Slide 4: ZnSnS2 at a glance
ML-estimated thermionic work function: 4.99 electronvolts